Estimates for ideal, clean interfaces

Fe3Al (100) deposited on tetragonal MoO2 (100) was studied in ML-estimated r2SCAN+rVV10, where its separation work equals 2.85 J m-2.
Within ML-estimated r2SCAN+rVV10, NiSi (011) deposited on Sr (10-11) is found to have a separation work of 2.26 J m-2.
Pm-3m LaZn(111) on Pnma BaSi2O5(100) was studied in ML-estimated r2SCAN+rVV10 (remark: this method failed a lab check: work of separation), where its separation work equals 0.98 J m-2.
GaPO4 (0001) deposited on SnSe (100) [Pnma] was studied in ML-estimated r2SCAN+rVV10, where its separation work equals 0.99 J m-2.
Within ML-estimated r2SCAN+rVV10, P63mc CdBr2(0001) on R-3m KLuS2(0001) is found to have a separation work of 0.27 J m-2.
Within ML-estimated r2SCAN+rVV10, P6/mmm NbB2(10-11) on F-43m ErAuSn(110) (remark: this method failed a lab check: work of separation) is found to have a separation work of 2.29 J m-2.
Within ML-estimated r2SCAN+rVV10, NbRh3 (111) deposited on WB2 (0001) is found to have a separation work of 5.54 J m-2.
Within ML-estimated r2SCAN+rVV10, Immm LiC(011) on P-3m1 MgCl2(0001) is found to have a separation work of 0.22 J m-2.
Within ML-estimated r2SCAN+rVV10, Sn (100) on a Sb2O3 (100) (valentinite structure) substrate (remark: this method failed a lab check: a work of adhesion's change between two substrates) is found to have an ideal work of separation (W_sep) of 0.23 J m-2.
Within ML-estimated r2SCAN+rVV10, Fe (110) on a ZrO2 (101) (tetragonal zirconia structure) substrate (remark: this method failed a lab check: a work of adhesion's change between two substrates) is found to have an ideal work of separation (W_sep) of 1.78 J m-2.
Au(001) on Mo-ended MoB2(0001) (rhombohedral MoB2 structure) was studied in ML-estimated r2SCAN+rVV10 (remark: this method has passed no lab check, and failed one on pairs that react), where its ideal work of separation (W_sep) equals 3.85 J m-2.
HfRu (100) deposited on SiC (110) [F-43m] was studied in ML-estimated r2SCAN+rVV10 (remark: this method failed a lab check: work of separation), where its separation work equals 4.31 J m-2.
Within ML-estimated r2SCAN+rVV10, LaRh (010) deposited on Ag3AsS3 (11-20) (remark: this method failed a lab check: work of separation) is found to have a separation work of 1.95 J m-2.
Pr (0001) deposited on Tl (0001) was studied in ML-estimated r2SCAN+rVV10, where its separation work equals 1.72 J m-2.
Within ML-estimated r2SCAN+rVV10, Fm-3m Rh(111) on C2/c Ta2O5(100) (remark: this method failed a lab check: work of separation) is found to have a separation work of 1.56 J m-2.
Within ML-estimated r2SCAN+rVV10, ThS2 (011) deposited on AlAs (110) is found to have a separation work of 1.07 J m-2.